Properties predicted by machine learning for possibly hypothetical materials.

ML-r²SCAN predicts that the (100) facet of V$_{4}$Pt$_{5}$Au (#123) has a surface energy of 2.30 J/m2.
ML-r2SCAN+rVV10 gives Co(0001) (P6$_{3}$/mmc) deposited on ScN(100) (Fm$\bar{3}$m) (remark: this method failed a lab check) a work of separation of 2.02 J/m2.